Approximate values from a learned model for known or invented materials

compound & functional & remark & ideal work of separation with unrelaxed surfaces [J m⁻²] \\
\hline
N₃Hf on a ZrO₂ substrate & ML-DFT (r2SCAN) & a learned potential made the glass & 2.32 \\
ZrSn on a HfO₂ substrate & ML-DFT (r2SCAN) & a learned potential made the glass & 1.72 \\
crystalline V₃Ru on a HfO₂ substrate, with 4.5 interfacial O atoms per nm² & ML-DFT (r2SCAN) & a learned potential made the glass & 3.37 \\
Ti₃Tl on a ZrO₂ substrate & ML-DFT (r2SCAN) & a learned potential made the glass & 2.99 \\
Al₃V on a SiO₂ substrate & ML-DFT (r2SCAN) & a learned potential made the glass & 0.64 \\
crystalline WZrC₂ on a HfSiO₄ substrate & ML-DFT (r2SCAN) & a learned potential made the glass & 1.26 \\
crystalline Ti₃NiC₄ on an Al₂O₃ substrate & ML-DFT (r2SCAN) & a learned potential made the glass & 1.36 \\
W3Zr on amorphous SiO2 & ML-DFT (r2SCAN) & a learned potential made the glass & 2.41 \\